Surrogate-model predictions

We ran estimated r2SCAN+rVV10 on orthorhombic NiSi(001) deposited on rhombohedral Ga2O3(0001) (remark: this method failed a lab check: work of separation) and found that its work of separation is 1.77 J/m2.

When P-3m1 Co2AlSi2(0001) on P-31c Ti3O(0001) is calculated with estimated r2SCAN+rVV10, the work of separation is 4.43 J/m2.

When P-3m1 Sb2Te(0001) on I-4 Ni3P(101) is calculated with estimated r2SCAN+rVV10, the work of separation is 1.43 J/m2.

When Pm-3m HfIr3(110) on Cmc21 BaZnF4(110) is calculated with estimated r2SCAN+rVV10 (remark: this method failed a lab check: work of separation), the work of separation is 2.14 J/m2.

When Fm-3m Cu(110) on R-3 ScCl3(0001) is calculated with estimated r2SCAN+rVV10 (remark: this method failed a lab check: work of separation), the work of separation is 0.38 J/m2.

We ran estimated r2SCAN+rVV10 on Co(0001) on MoO2(010) (tugarinovite structure) (remark: this method has passed no lab check, and failed one on pairs that react) and found that its work of separation is 2 J/m2.

When the NiAl(110)/FeB-structured ZrSi(210) interface is calculated with estimated r2SCAN+rVV10 (remark: this method has passed no lab check, and failed one on pairs that react), the work of separation is 2.8 J/m2.

We ran estimated r2SCAN+rVV10 on cubic Ag(111) deposited on rhombohedral BiI3(01-12) (remark: this method failed a lab check: work of separation) and found that its work of separation is 0.68 J/m2.

When trigonal Ni2In3(0001) deposited on cubic CdF2(111) is calculated with estimated r2SCAN+rVV10 (remark: this method failed a lab check: work of separation), the work of separation is 0.79 J/m2.

When cubic TiC(100) deposited on orthorhombic TcP3(100) is calculated with estimated r2SCAN+rVV10 (remark: this method failed a lab check: work of separation), the work of separation is 1.73 J/m2.

When Fd-3m HfMo2(110) on Fm-3m Ca(100) is calculated with estimated r2SCAN+rVV10, the work of separation is 2.12 J/m2.

When P6/mmm LaCu2(10-11) on P63/mmc MoS2(0001) is calculated with estimated r2SCAN+rVV10 (remark: this method failed a lab check: work of separation), the work of separation is 1.19 J/m2.

We ran estimated r2SCAN+rVV10 on cubic Pd3Sn(100) deposited on trigonal Sc2C(01-11) and found that its work of separation is 3.33 J/m2.

We ran estimated r2SCAN+rVV10 on Pm-3m ZrRh3(100) on Cmcm CaAg(001) and found that its work of separation is 2.96 J/m2.

When cubic HfC(100) deposited on hexagonal V2AlC(0001) is calculated with estimated r2SCAN+rVV10, the work of separation is 3.94 J/m2.

When hexagonal YCu5(10-10) deposited on cubic CoSi2(111) is calculated with estimated r2SCAN+rVV10, the work of separation is 2.95 J/m2.